Hf4Ni3As8 (P-4m2) by ML-r2SCAN+rVV10 -> cohesive energy E_c 5.19 eV per atom
La2Ni3AuIn4 (P-4m2) by ML-DFT (r2SCAN) -> cohesive energy E_c 3.89 eV per atom
ThPtAs (F-43m) by ML-r2SCAN+rVV10 -> cohesive energy E_c 6.44 eV per atom
Ca4RhAl3 (R-3m) by ML-DFT (r2SCAN) -> cohesive energy E_c 3.38 eV per atom
TiNbGe4 (F222) by ML-DFT (r2SCAN) -> cohesive energy E_c 4.76 eV per atom
InTeO (P-1) by ML-r2SCAN+rVV10 -> cohesive energy E_c 3.67 eV per atom
Ca6MnIn3Ge4Te3Ru (P-62m) by ML-DFT (r2SCAN) -> cohesive energy E_c 3.68 eV per atom
Sr2BiVO6 (P42/m) by ML-r2SCAN+rVV10 -> cohesive energy E_c 5.47 eV per atom
Nb2Sb (P-3m1) by ML-DFT (r2SCAN) -> cohesive energy E_c 5.39 eV per atom
Ba4Sr4CuRhAu2 (P2/m) by ML-DFT (r2SCAN) -> cohesive energy E_c 2.93 eV per atom
BaLaIr (R-3m) by ML-r2SCAN+rVV10 -> cohesive energy E_c 5.07 eV per atom
Mg3CoSeS3 (C2/m) by ML-DFT (r2SCAN) -> cohesive energy E_c 3.92 eV per atom
KSn4AsP2O12 (P-1) by ML-DFT (r2SCAN) -> cohesive energy E_c 4.82 eV per atom
GdMgDyIn3 (Pmma) by ML-DFT (r2SCAN) -> cohesive energy E_c 3.38 eV per atom
CuAu3In (P21/m) by ML-DFT (r2SCAN) -> cohesive energy E_c 3.41 eV per atom
ordered Ti0.5Zr0.5Si (R3m) by ML-DFT (r2SCAN) -> cohesive energy E_c 5.64 eV per atom
AgTi4Se8 (F-43m) by ML-DFT (r2SCAN) -> cohesive energy E_c 4.36 eV per atom
YMgPd4Zn2 (Pm) by ML-DFT (r2SCAN) -> cohesive energy E_c 3.81 eV per atom
La7Ni3AgPtRh2 (P-31m) by ML-DFT (r2SCAN) -> cohesive energy E_c 4.86 eV per atom
LiFe15Ni6Pd3Rh12 (P1) by ML-DFT (r2SCAN) -> cohesive energy E_c 4.93 eV per atom
Mn2Ti6N9 (P-31m) by ML-DFT (r2SCAN) -> cohesive energy E_c 6.07 eV per atom
ZnSe2Mo (P1) by ML-DFT (r2SCAN) -> cohesive energy E_c 3.66 eV per atom
Ho5Ni4Ge2 (P-3m1) by ML-DFT (r2SCAN) -> cohesive energy E_c 4.91 eV per atom
ZrTiSi (I4/mmm) by ML-DFT (r2SCAN) -> cohesive energy E_c 5.82 eV per atom